Estimates, from a fitted model

Table 1. Selected properties of MgGeS₂.₁O₀.₉. ML-estimated bulk modulus: 29.6 GPa